{"compound": "SrPd5 (0001) deposited on MoO3 (100)", "method": "ML-r²SCAN+rVV10 with HSE06 band edges", "remark": "this method failed a lab check", "φBn [eV]": 0.22}
{"compound": "P4/nmm InBi(001) on R3m CsGeI3(11-20)", "method": "ML-r²SCAN+rVV10 with HSE06 band edges", "remark": "this method failed a lab check", "φBn [eV]": 0.29}
{"compound": "tetragonal YSi2 (001) deposited on Y3TaO7 (100)", "method": "ML-r²SCAN+rVV10 with HSE06 band edges", "remark": "this method failed a lab check", "φBn [eV]": 1.31}
{"compound": "Bi (0001) deposited on TlSe (110)", "method": "ML-r²SCAN+rVV10 with HSE06 band edges", "remark": "this method failed a lab check", "φBn [eV]": 0.20}
{"compound": "Co2Si (001) deposited on BaO2H2 (10-1)", "method": "ML-r²SCAN+rVV10 with HSE06 band edges", "remark": "this method failed a lab check", "φBn [eV]": 2.73}
{"compound": "Cr3C (010) deposited on tetragonal HfO2 (001)", "method": "ML-r²SCAN+rVV10 with HSE06 band edges", "remark": "this method failed a lab check", "φBn [eV]": 1.66}
{"compound": "TiAlN2 (001) [rock salt (100)] deposited on AlAs (110)", "method": "ML-r²SCAN+rVV10 with HSE06 band edges", "remark": "this method failed a lab check", "φBn [eV]": 0.85}
{"compound": "LaGa2 (0001) deposited on CaF2 (111)", "method": "ML-r²SCAN+rVV10 with HSE06 band edges", "remark": "this method failed a lab check", "φBn [eV]": 1.69}
{"compound": "Ir (111) deposited on CaMg2As2 (0001)", "method": "ML-r²SCAN+rVV10 with HSE06 band edges", "remark": "this method failed a lab check", "φBn [eV]": 0.73}
{"compound": "P6422 TaSi2(0001) on I41/amd YPO4(110)", "method": "ML-r²SCAN+rVV10 with HSE06 band edges", "remark": "this method failed a lab check", "φBn [eV]": 2.62}
{"compound": "HfIr3 (100) deposited on MgAl2O4 (100), fit 2", "method": "ML-r²SCAN+rVV10 with HSE06 band edges", "remark": "this method failed a lab check", "φBn [eV]": 3.04}
{"compound": "Cu3Al (021) deposited on CaZn2As2 (0001)", "method": "ML-r²SCAN+rVV10 with HSE06 band edges", "remark": "this method failed a lab check", "φBn [eV]": 0.91}
{"compound": "P4/mmm TiAl(101) on R-3m RbHoO2(10-14)", "method": "ML-r²SCAN+rVV10 with HSE06 band edges", "remark": "this method failed a lab check; 4f levels left out", "φBn [eV]": 1.14}
{"compound": "YPd3 (111) deposited on CaCd2P2 (0001)", "method": "ML-r²SCAN+rVV10 with HSE06 band edges", "remark": "this method failed a lab check", "φBn [eV]": 0.84}
{"compound": "Ru (10-10) deposited on BaTe3 (100)", "method": "ML-r²SCAN+rVV10 with HSE06 band edges", "remark": "this method failed a lab check", "φBn [eV]": 1.07}
{"compound": "MnGa (001) deposited on LaVO4 (011)", "method": "ML-r²SCAN+rVV10 with HSE06 band edges", "remark": "this method failed a lab check", "φBn [eV]": 0.75}
{"compound": "TaN (10-10) [P-6m2] deposited on Ga2AsP (100) [zincblende (110)]", "method": "ML-r²SCAN+rVV10 with HSE06 band edges", "remark": "this method failed a lab check", "φBn [eV]": 0.92}
{"compound": "WSi2 (001) deposited on CaMg2Bi2 (0001), fit 2", "method": "ML-r²SCAN+rVV10 with HSE06 band edges", "remark": "this method failed a lab check", "φBn [eV]": 0.63}
{"compound": "P6222 NbSi2(10-10) on R-3 In6WO12(11-20)", "method": "ML-r²SCAN+rVV10 with HSE06 band edges", "remark": "this method failed a lab check", "φBn [eV]": 0.03}
{"compound": "P6/mmm ScB2(0001) on P-3m1 Ge2As2Te5(0001)", "method": "ML-r²SCAN+rVV10 with HSE06 band edges", "remark": "this method failed a lab check", "φBn [eV]": -0.02}
{"compound": "ZrSi2 (001) deposited on ZnPtF6 (01-12)", "method": "ML-r²SCAN+rVV10 with HSE06 band edges", "remark": "this method failed a lab check", "φBn [eV]": 1.03}
{"compound": "PtSb (10-10) deposited on InSe (0001) [P-6m2]", "method": "ML-r²SCAN+rVV10 with HSE06 band edges", "remark": "this method failed a lab check", "φBn [eV]": 0.07}
{"compound": "Mo2N (001) deposited on MgCN2 (01-12)", "method": "ML-r²SCAN+rVV10 with HSE06 band edges", "remark": "this method failed a lab check", "φBn [eV]": 1.79}
{"compound": "TiC (100) deposited on Ge2As2Te5 (0001)", "method": "ML-r²SCAN+rVV10 with HSE06 band edges", "remark": "this method failed a lab check", "φBn [eV]": 0.13}